Estimates from a network trained on simulations for materials that may not exist (not simulated directly):

ML-r2SCAN predicts that amorphous Hf91Fe9 oxide (remark: a learned potential made the glass) has a static dielectric constant of 19.

ML-r2SCAN gives amorphous Ca63Si28Sr9 oxide (remark: a learned potential made the glass) a static dielectric constant of 11.

ML-r2SCAN gives melt-quenched amorphous Sn₀.₅₂In₀.₄₂Al₀.₀₆Ox (remark: a learned potential made the glass) a static dielectric constant of 15.

ML-r2SCAN gives amorphous Zr7Te75S18 (remark: a learned potential made the glass) a static dielectric constant of 32.

ML-r2SCAN predicts that amorphous Si47Ga33Y20 oxide (remark: a learned potential made the glass) has a static dielectric constant of 8.

ML-r2SCAN gives amorphous Al59Se41 oxide (remark: a learned potential made the glass) a static dielectric constant of 8.

ML-r2SCAN predicts that amorphous Sn73Sb21In6 oxide (remark: a learned potential made the glass) has a static dielectric constant of 15.

ML-r2SCAN gives melt-quenched amorphous arsenic-boron-tellurium-selenium (20 at.% As, 20 at.% B, 50 at.% Te and 10 at.% Se) (remark: a learned potential made the glass) a static dielectric constant of 17.

ML-r2SCAN predicts that amorphous Ga38As20Se42 (remark: a learned potential made the glass) has a static dielectric constant of 13.

ML-r2SCAN gives amorphous Ga29Nb21Te27S23 (remark: a learned potential made the glass) a static dielectric constant of 17.

ML-r2SCAN gives melt-quenched amorphous La₀.₅₉Ba₀.₁₅Al₀.₁₅W₀.₁₁Ox (remark: a learned potential made the glass) a static dielectric constant of 20.

ML-r2SCAN gives melt-quenched amorphous As–Te–Se (20 at.% As, 45 at.% Te and 35 at.% Se) (remark: a learned potential made the glass) a static dielectric constant of 22.